The following values are all machine-learning estimates of the named functional's results, rather than calculations or measurements. Some random noise has been added.

[ML-predicted HSE06 hybrid DFT] The association energy (neutral defects, positive means attraction) for Co on Si's site next to interstitial Ru in zinc-blende SiGe (F-43m, an ordered alloy) is 1.7 eV.
With exchange and correlation described by ML-predicted HSE06 hybrid DFT, the incremental binding energy (separate cluster and interstitial minus the combined complex, all neutral) for one Ag atom in an interstitial position held at the vacancy-centred Te2V cluster in silicon (Si) is about 3.0 eV.
The ML-predicted r2SCAN meta-GGA result for the interfacial segregation energy (energy at the preferred interface site, taking the semiconductor interior as zero) of an interstitial Al atom at an interface site in the Yb$_3$Ge$_5$ (AlB2 type with ordered vacancies)/SiGe (100) stack (remark: an idealized interface) is -3.2 eV.
Note that the ML-predicted r2SCAN meta-GGA interfacial dopant segregation energy for interstitial Ti at the interface of Ge (100) with an overlayer of WSi$_2$ (remark: an idealized interface) is -3.3 eV.
With the ML-predicted HSE06 hybrid DFT functional, the binding energy for neutral defects (energy released on pairing) for interstitial Al next to interstitial F in rhombohedral LaAlO3 (R-3c) works out to about 5.0 eV.
